ML estimates for materials that may not exist (not first-principles results)

amorphous Si59Y36La5 oxynitride with 15% N
functional: ML-HSE06
remark: a learned potential made the glass
predicted bandgap energy with band tails included: 4.8 eV

a-TaScON (29.3 at.% Ta, 1.2 at.% Sc, 58.4 at.% O and 11.1 at.% N)
functional: ML-HSE06
remark: a learned potential made the glass
predicted bandgap energy with band tails included: 3.6 eV

a-S-As-Te-Ga (32 at.% As, 20 at.% Te and 15 at.% Ga, balance S)
functional: ML-HSE06
remark: a learned potential made the glass
predicted electronic gap not counting tail states: 1.8 eV

a-SiAlSrON (19.7 at.% Si, 15.7 at.% Al, 4.8 at.% Sr, 43.6 at.% O and 16.1 at.% N)
functional: ML-HSE06
remark: a learned potential made the glass
predicted bandgap energy with band tails included: 4.4 eV